Machine-learning estimates, not calculations

formula; method; remark; work of separation [J m⁻²]
tetragonal Mn2Au (001)/tetragonal Nb4O5 (100); estimated r²SCAN+rVV10; -; 3.2
tetragonal W2B (101)/cubic LaS (100); estimated r²SCAN+rVV10; -; 2
α-B6O (0001)/orthorhombic LaGaO3 (110); estimated r²SCAN+rVV10; -; 3.3
face-centered cubic Ag (111)/cubic FeCo (110); estimated r²SCAN+rVV10; -; 2.9
orthorhombic Co2Si (001)/cubic LaSe (100); estimated r²SCAN+rVV10; -; 2.3
tetragonal ZrS (001)/pyrochlore Bi2Ru2O7 (110); estimated r²SCAN+rVV10; -; 2.1
cubic LaMg (100)/cubic Rb2Se (110); estimated r²SCAN+rVV10; this method failed a lab check: work of separation; 0.6
monoclinic TaSb2 (10-1)/tetragonal TaP (001); estimated r²SCAN+rVV10; -; 2.7
Y2SiO5 (−111)/Ta (110) interface; estimated r²SCAN+rVV10; this method failed a lab check: a work of adhesion's change between two substrates; 1.6
tetragonal Bi2O2Te (103)/cubic TiPtGe (110); estimated r²SCAN+rVV10; -; 2.1
Pm-3m SrMg(100) on Fd-3m TiW(100) [bcc (100)]; estimated r²SCAN+rVV10; -; 2.2
hexagonal Zr (0001)/trigonal IrGe4 (0001); estimated r²SCAN+rVV10; -; 3.9
Nb(110) on MoO2(−101) (tugarinovite structure); estimated r²SCAN+rVV10; this method has passed no lab check, and failed one on pairs that react; 3.3
cubic Cu3Au (100)/orthorhombic Pb2OClF (010); estimated r²SCAN+rVV10; this method failed a lab check: work of separation; 0.7
tetragonal InGaSb2 (001) [zincblende (100)]/orthorhombic RuAs2 (101); estimated r²SCAN+rVV10; -; 1.6
P4/mbm Ta3B2(110) on Pm-3m NdHg(100); estimated r²SCAN+rVV10; -; 3.5